Estimates for ideal, clean interfaces

Task: estimate the ML-estimated r²SCAN+rVV10 result for Pm-3m YMg(100) on Pm-3n Nb3Pt(110).
Answer: W_sep 3.85 J/m2

Task: estimate the ML-estimated r²SCAN+rVV10 result for cubic YB12 (110) grown on orthorhombic CaTi2O4 (001).
Answer: W_sep 2.48 J/m2

Q: What does ML-estimated r²SCAN+rVV10 give for cubic Nb3Ge (100) grown on tetragonal Zr9S2 (101)?
A: The W_sep is 3.8 J/m2.

Task: estimate the ML-estimated r²SCAN+rVV10 result for hexagonal LiPd (0001) grown on tetragonal Cu2ZnGeS4 (001) (remark: this method failed a lab check: work of separation).
Answer: W_sep 1.96 J/m2